Surrogate-model predictions

We ran ML-HSE06 on a Zr dopant on a Hf site complexed with vanadium at an interstitial site in monoclinic HfO2 and found that its pairing energy for neutral defects (energy cost of separating the pair) is 0.12 eV.